# A fitted model's guesses for possibly hypothetical materials

With ML-DFT-r2SCAN, we obtain for the a-SiO<sub>2</sub>/a-HfO<sub>2</sub> heterostructure with a ternary oxide interlayer of 50 cation% Tm and 50 cation% W (remark: a learned potential made the glass; this method failed a lab check; the HfO2 is largely crystalline) a threshold shift of -0.120 V. Calculations on Li<sub>2</sub>MnCrO<sub>4</sub> [C2/c] with ML-r2SCAN+U yield a hole mass of 3.8 m_e. With ML-DFT-r2SCAN, we obtain for TiSi2 on AlP(001) an interface energy of 1.18 J/m². Calculations on the hexagonal SrPd<sub>5</sub>(11-21)/hexagonal CdS(11-20) interface, fit 3 with ML-r2SCAN+rVV10 (remark: this method failed a lab check) yield a work of separation of 1.61 J/m². With ML-DFT-r2SCAN, we obtain for Sc3Zn2Al4 [C2/m] a bulk modulus of 88 GPa. With ML-r2SCAN with HSE06's shift, we obtain for a-Ta<sub>0.58</sub>Ti<sub>0.23</sub>Hf<sub>0.19</sub>O<sub>2.29</sub> (remark: a learned potential made the glass; this method failed a lab check) an estimated Tauc gap of 4.41 eV. Calculations on Sb vacancy diffusion in Ge<sub>2</sub>Sb<sub>3</sub>As<sub>6</sub>P<sub>4</sub> [P2<sub>1</sub>/m] (path: the easiest) with ML-r2SCAN on a learned potential's paths yield a migration barrier of 1.09 eV. Calculations on a-Bi<sub>23</sub>Se<sub>77</sub> with ML-r2SCAN+D3 (remark: a learned potential made the glass) yield a formation energy of -0.12 eV/atom. With ML-r2SCAN+rVV10, we obtain for P7H6S5 [P-1] an estimated band gap of 2.64 eV. With ML-DFT-r2SCAN, we obtain for Sc4AsPS2 [P2/m] a resistivity at 300 K of 18.9 μΩ cm. With ML-r2SCAN, averaged at 300 K, over all directions, we obtain for calcium magnesium nitride [P-3m1] a mean hole mass of 1.12 mₑ. With ML-DFT-HSE06, we obtain for LaY(BO<sub>3</sub>)<sub>2</sub> [Pmn2<sub>1</sub>] an electronic permittivity of 3.29. Calculations on Li<sub>8</sub>NbO<sub>6</sub> [P-1] with ML-DFT-r2SCAN yield a bulk modulus of 95 GPa. Calculations on the TlSnBr<sub>3</sub>(011) surface [Cmcm] (from the bulk band edges) with ML-DFT-HSE06 yield an ionization potential of 6.33 eV. With ML-DFT-r2SCAN, we obtain for PaCuSb [P-42m] (remark: without LO-TO splitting) a highest zone-center phonon frequency of 170 cm⁻¹. Calculations on a single antimony impurity atom in bismuth [R-3m] with ML-r2SCAN+rVV10 yield a heat of solution from its element of 0.09 eV. Calculations on Ba<sub>2</sub>MgB<sub>2</sub>S<sub>6</sub> [R-3m] (T = 300 K) with ML-DFT-r2SCAN yield an isotopically pure lattice thermal conductivity of 1.24 W/(m K). Calculations on Co2AgV3O8 [R-3] with ML-r2SCAN+U yield a mean electron effective mass of 7.8 electron masses. Calculations on DyAuIn<sub>2</sub> [Cmcm] with ML-DFT-r2SCAN yield a bulk modulus of 85 GPa. With an ML model of a dielectric-dependent hybrid + spin-orbit coupling, we obtain for the interface of La<sub>0.5</sub>Y<sub>0.5</sub>ScO<sub>3</sub> with SrZrO<sub>3</sub> on a (001) SrZr<sub>0.25</sub>Sn<sub>0.75</sub>O<sub>3</sub> substrate (remark: this method failed a lab check) an electron barrier from the first layer into the second of -0.87 eV. Calculations on K<sub>3</sub>AgFe<sub>4</sub>O<sub>8</sub> [P2<sub>1</sub>] with ML-DFT-r2SCAN yield a mean lattice thermal conductivity with one isotope of each element at 300 K by the Boltzmann equation in r2SCAN of 1.12 W/(m K). Calculations on YCu<sub>3</sub> [Pm-3m] with ML-DFT-r2SCAN yield a bulk modulus of 97 GPa. With ML-DFT-r2SCAN, we obtain for the ZrMnCoP<sub>2</sub>(107) surface [I-4m2] a work function of 4.09 eV. With ML-r2SCAN+rVV10 with HSE06 band edges, we obtain for Pt3Sn(111) on Al2O3(11−20) (corundum structure) an electron barrier of 3.69 eV.